Approximate values from a learned model for possibly hypothetical materials (not calculations)

We ran ML-r2SCAN and r2SCAN+rVV10 on AgC2N3 (space group P3121, trigonal) and found that its electronic permittivity is 3.64.
We ran ML-r2SCAN+rVV10 on Cs2Hg2I4Al2·H2O (space group Pc, monoclinic) and found that its mean electron effective mass is 0.55 electron masses.
We ran ML-r2SCAN on CaHgF4 (space group I4/mcm, tetragonal) (at a temperature of 300 K) and found that its isotopically pure lattice thermal conductivity is 2.52 W/(m K).
When Ba6Sr2Zn18Pd9Ru5 (space group P1, triclinic) is calculated with ML-r2SCAN, the predicted band gap is 0.00 eV.
We ran ML-r2SCAN on Pt3Ni4Al (114) (space group I4/mmm, tetragonal) and found that its work function is 5.04 eV.
When Y3Tl (210) (space group Pm-3m, cubic) is calculated with ML-r2SCAN, the surface energy is 1.07 J/m².
We ran ML-r2SCAN with HSE06 band edges on Li vacancy in Li4Zn3S5 (space group R3m) (in the growth that favours it most) (remark: further charges may be stable) and found that its formation energy with Fermi level in mid gap is -0.07 eV.
When ZrRu (110) on top of BaSb2O6 (10-12) is calculated with ML-r2SCAN+rVV10 (remark: this method failed a lab check), the work of separation is 3.37 J/m².